Estimates for ideal, clean interfaces

- TaRu(110) (P4/mmm)/Pd₇Se₂(001) (P2₁/c) stack: ML-estimated r2SCAN+rVV10 work of separation per unit area 4.01 J/m2
- P63/mmc MoTe2(0001) on Pnma TlF3(010): ML-estimated r2SCAN+rVV10 work of separation per unit area 0.61 J/m2
- Ir(111) on InTaO4(010) (wolframite structure): ML-estimated r2SCAN+rVV10 (remark: this method failed a lab check: a work of adhesion's change between two substrates) interface separation energy 1.6 J/m2
- LaSb(100) (Fm3̄m)/YSi₂(101̄0) (P6/mmm) stack: ML-estimated r2SCAN+rVV10 work of separation per unit area 1.06 J/m2
- ZnIn₂Te₄(100) (I4̄)/InGaSb₂(001) (P4̄m2) [zincblende (100)] stack: ML-estimated r2SCAN+rVV10 work of separation per unit area 0.75 J/m2
- W(111) (Im3̄m)/CoPt(001) (P4/mmm) stack: ML-estimated r2SCAN+rVV10 work of separation per unit area 5.18 J/m2
- Fm-3m NaCl(100) on P63/mmc MgMoN2(10-12): ML-estimated r2SCAN+rVV10 work of separation per unit area 0.37 J/m2
- F-43m LuNiSb(110) on Fd-3m ZnRh2O4(110): ML-estimated r2SCAN+rVV10 work of separation per unit area 3.42 J/m2